Estimates for ideal, clean interfaces

- monoclinic NbTe$_{2}$(20$\bar{1}$)/tetragonal Ni$_{2}$B(110): ML-r2SCAN+rVV10 separation work 1.83 J/m^2
- cubic TbMg(100)/orthorhombic GeSe(001): ML-r2SCAN+rVV10 (remark: this method failed a lab check: work of separation) separation work 2.89 J/m^2
- cubic CdS(110)/tetragonal CuAlS$_{2}$(110): ML-r2SCAN+rVV10 separation work 0.64 J/m^2
- tetragonal SrGa$_{4}$(101)/hexagonal Zr$_{2}$InN(0001): ML-r2SCAN+rVV10 separation work 3.16 J/m^2
- TaN(10$\bar{1}$0) (P$\bar{6}$m2)/monoclinic Ga$_{2}$O$_{3}$(100): ML-r2SCAN+rVV10 (remark: this method failed a lab check: work of separation) separation work 2.3 J/m^2
- interface between Sn(100) and B-terminated CuAl2-type Mo$_{2}$B(001): ML-r2SCAN+rVV10 (remark: this method has passed no lab check, and failed one on pairs that react) ideal work of separation (W$_{sep}$) 1.87 J/m^2
- tetragonal MoSi$_{2}$(001)/cubic V(100): ML-r2SCAN+rVV10 separation work 4.47 J/m^2
- orthorhombic CrB$_{4}$(001)/hexagonal Mo$_{2}$GaC(0001): ML-r2SCAN+rVV10 separation work 5.63 J/m^2
- rhombohedral MoB$_{2}$(01$\bar{1}$2)/cubic V(110): ML-r2SCAN+rVV10 separation work 5.52 J/m^2
- interface between In(101) and rhombohedral oxyfluoride-type YOF(0001): ML-r2SCAN+rVV10 (remark: this method failed a lab check: a work of adhesion's change between two substrates) ideal work of separation (W$_{sep}$) 0.31 J/m^2
- cubic HfB$_{12}$(100)/cubic Nb$_{3}$Al$_{2}$C(100): ML-r2SCAN+rVV10 separation work 4.38 J/m^2
- hexagonal TaGe$_{2}$(0001)/rhombohedral Ca$_{2}$PI(0001): ML-r2SCAN+rVV10 (remark: this method failed a lab check: work of separation) separation work 0.49 J/m^2
- cubic Si(100)/rhombohedral RbLaO$_{2}$(0001): ML-r2SCAN+rVV10 separation work 0.46 J/m^2
- cubic SrPd$_{2}$(100)/monoclinic NdB$_{3}$O$_{6}$(10$\bar{1}$): ML-r2SCAN+rVV10 (remark: this method failed a lab check: work of separation) separation work 1.18 J/m^2
- tetragonal MgGeAs$_{2}$(001)/cubic K$_{3}$OI(100): ML-r2SCAN+rVV10 separation work 1.08 J/m^2
- rhombohedral LiPb(10$\bar{1}$1)/rhombohedral GeSb$_{2}$Te$_{4}$(0001): ML-r2SCAN+rVV10 (remark: this method failed a lab check: work of separation) separation work 0.86 J/m^2
- cubic PtSn$_{2}$(111)/rhombohedral MoS$_{2}$(0001): ML-r2SCAN+rVV10 (remark: this method failed a lab check: work of separation) separation work 0.42 J/m^2
- Fd-3m TiW(100) [bcc (100)] on F-43m AlSb(110): ML-r2SCAN+rVV10 (remark: this method failed a lab check: work of separation) separation work 2.72 J/m^2
- cubic Ba$_{3}$SnO(100)/cubic Rh$_{2}$P(110): ML-r2SCAN+rVV10 separation work 1.99 J/m^2
- cubic Ni$_{3}$Si(100)/cubic BaS(100): ML-r2SCAN+rVV10 (remark: this method failed a lab check: work of separation) separation work 1.54 J/m^2
- interface between NiAl(110) and TiSi-terminated Mn5Si3-type Ti$_{5}$Si$_{3}$(0001): ML-r2SCAN+rVV10 (remark: this method has passed no lab check, and failed one on pairs that react) ideal work of separation (W$_{sep}$) 2.8 J/m^2
- orthorhombic SrNbO$_{3}$(010)/cubic YSe(100): ML-r2SCAN+rVV10 separation work 1.86 J/m^2
- W(110) (Im$\bar{3}$m)/cubic YPo(100): ML-r2SCAN+rVV10 separation work 1.93 J/m^2
- hexagonal NbN(10$\bar{1}$0)/cubic Ni(110): ML-r2SCAN+rVV10 separation work 2.92 J/m^2